BaHf4(PO4)6 (space group I4/mmm), Ba on the Hf site (Ba_Hf), at the chemical potential limit most favorable to the defect by ML-r2SCAN with HSE06 band edges (remark: further charges may be stable) → defect formation energy at mid-gap 2.30 eV
ordered Ba0.5Sr0.5TiO3 (space group R3m), H interstitial defect (H_i) by an ML model of the study of a defect (r2SCAN, against HSE06's band edges) (remark: further charges may be stable) → ΔHf of the defect at EF = E_VBM + Eg/2 in its most favorable growth limit 0.53 eV
Ba2YO3F (space group P4/nmm), O on the F site (O_F), at the chemical potential limit most favorable to the defect by ML-r2SCAN with HSE06 band edges (remark: further charges may be stable) → defect formation energy at mid-gap -0.93 eV
BiIrSe (space group P213), Sb at the Se position (Sb_Se), at the chemical potential limit most favorable to the defect by ML-r2SCAN with HSE06 band edges (remark: further charges may be stable) → defect formation energy at mid-gap 0.69 eV
Ca2AuSb (space group Fm-3m), Au-site vacancy (V_Au), at the chemical potential limit most favorable to the defect by ML-r2SCAN+rVV10 with HSE06 band edges (remark: further charges may be stable) → defect formation energy at mid-gap 0.46 eV
BeCdSi2As4 (space group I-4), Ti on Si's site by an ML model of the study of a defect (r2SCAN, against HSE06's band edges) (remark: further charges may be stable) → ΔHf of the defect at EF = E_VBM + Eg/2 in its most favorable growth limit 1.10 eV
ZnSiSbP (space group Cc), N on P's site, in the growth that favours it most by ML-r2SCAN with HSE06 band edges (remark: further charges may be stable) → defect formation energy at mid-gap 2.06 eV
Ag2CdGeTe3Se (space group Cm), Cu interstitial defect (Cu_i) by an ML model of the study of a defect (r2SCAN+rVV10, against HSE06's band edges) (remark: further charges may be stable) → ΔHf of the defect at EF = E_VBM + Eg/2 in its most favorable growth limit 0.90 eV